Values estimated by a neural network for possibly hypothetical materials (not first-principles results).

ML-DFT (r2SCAN) run on Fe₅₈Co₂₅P₁₇ metallic glass (remark: a learned potential made the glass) finished: formation energy = -0.10 eV per atom
ML-DFT (r2SCAN) run on Sn [I4₁/amd], dilute Pt impurity finished: E_sol relative to the pure solute element = -0.53 eV
ML-HSE06 + SOC run on AlGaAs (Al fraction 0.9375)/AlAs₀.₅P₀.₁₈₇₅Sb₀.₃₁₂₅ heterostructure, coherently strained to (001)-oriented Al₀.₇₅Ga₀.₂₅As (remark: this method failed a lab check) finished: band offset VBM(Al₀.₉₃₇₅Ga₀.₀₆₂₅As) − VBM(AlAs₀.₅P₀.₁₈₇₅Sb₀.₃₁₂₅) = -0.54 eV
ML-DFT (PBEsol) run on PrNiP [P6₃/mmc], (0001) face finished: electron work function = 2.30 eV
ML-DFT (r2SCAN) run on amorphous Fe60Co30Zr10 (remark: a learned potential made the glass) finished: formation energy = 0.04 eV per atom
ML-DFT (r2SCAN) run on amorphous ZrO₂ with a Bi₃Ta overlayer (remark: a learned potential made the glass) finished: W_sep (unrelaxed) = 0.28 J/m^2
ML-r²SCAN+rVV10 run on amorphous 36.1Ta₂O₅-34HfO₂-29.9ZnO (mol%) (remark: a learned potential made the glass) finished: density (d) = 7.96 g/cc
ML-HSE06 + SOC run on In₀.₀₆₂₅Al₀.₅Ga₀.₄₃₇₅N/Mg₀.₃₇₅Cd₀.₀₆₂₅Zn₀.₅₆₂₅O heterostructure, coherently strained to (0001)-oriented GaN (remark: this method failed a lab check) finished: band offset CBM(Mg₀.₃₇₅Cd₀.₀₆₂₅Zn₀.₅₆₂₅O) − CBM(In₀.₀₆₂₅Al₀.₅Ga₀.₄₃₇₅N) = -0.44 eV
ML-r²SCAN+rVV10 run on LaB₃S₆ [P2₁/m], (001) face finished: ionization potential = 6.14 eV
ML-DFT (r2SCAN) run on Rh2(TeO4)3 [R-3], at 300 K finished: lattice thermal conductivity κ_pure of isotopically pure material = 15.2 W/(m·K)
ML-r²SCAN+rVV10 run on a-Ge₄₁As₃₁Se₂₈ (remark: a learned potential made the glass) finished: formation energy = 0.00 eV per atom
an ML model of a dielectric-dependent hybrid + SOC run on β-(In₀.₂₅Ga₀.₇₅)₂O₃/β-Al₁.₅In₀.₂₅Ga₀.₂₅O₃ heterostructure, coherently strained to (−201)-oriented β-Al₁.₂₅In₀.₂₅Ga₀.₅O₃ (remark: this method failed a lab check) finished: band offset CBM(β-Al₁.₅In₀.₂₅Ga₀.₂₅O₃) − CBM(β-In₀.₅Ga₁.₅O₃) = 1.20 eV
ML-r²SCAN+rVV10 run on Ti(SO₄)₂ [C2/m] finished: ΔEf = -1.84 eV per atom
ML-r²SCAN+rVV10 run on bilayer PtI4 (remark: this method failed a lab check) finished: work of separation = 0.267 J/m^2
ML-HSE06 + SOC run on InAlP (In fraction 0.75)/GaAsSb (Sb fraction 0.25) heterostructure, coherently strained to (001)-oriented InP (remark: this method failed a lab check) finished: band offset VBM(In₀.₇₅Al₀.₂₅P) − VBM(GaAs₀.₇₅Sb₀.₂₅) = -0.80 eV
ML-HSE06 + SOC run on Si0.46875Ge0.4375Sn0.09375/In0.0625Ga0.9375P0.6875Sb0.3125 on Si0.75Ge0.25(001) (remark: this method failed a lab check) finished: band offset CBM(In₀.₀₆₂₅Ga₀.₉₃₇₅P₀.₆₈₇₅Sb₀.₃₁₂₅) − CBM(Si₀.₄₆₈₇₅Ge₀.₄₃₇₅Sn₀.₀₉₃₇₅) = 0.30 eV
ML-DFT (r2SCAN) run on Ir₃RhAs₄ [P2/m], (001) face finished: electron work function = 5.02 eV
ML-r²SCAN with HSE06 band edges run on CaHfS3 [Pnma], Br on S's site (remark: further charges may be stable) finished: (0/+1) donor level above the valence band = 2.35 eV
an ML model of the study of a defect (r²SCAN, against HSE06's band edges, with one trapped carrier's self-interaction removed) run on BaMg3O4 [Pm-3m], Li on Mg's site (remark: further charges may be stable) finished: defect formation energy (DFE) with EF at the center of the band gap, under defect-favoring growth conditions = -0.83 eV
ML-r²SCAN+rVV10 with HSE06 band edges run on SnPO₃F [P2₁/c], Al(Sn) center (remark: further charges may be stable) finished: (-1/0) acceptor level above the valence band = 3.10 eV
ML-DFT (r2SCAN) run on CuAl₂ on Si(001) finished: interface energy E_int = 1.06 J/m^2
an ML model of a learned potential run on amorphous 82.1SiO₂-12.6MgO-5.3Ta₂O₅ (mol%) finished: mass per unit volume = 2.79 g/cc
ML-DFT (r2SCAN) run on Ru [P63/mmc], dilute Ga solute finished: E_sol relative to the pure solute element = -0.06 eV
ML-r²SCAN with HSE06 band edges run on VPd₂ on SiGe(110) (remark: this method failed a lab check) finished: n-SBH = 0.77 eV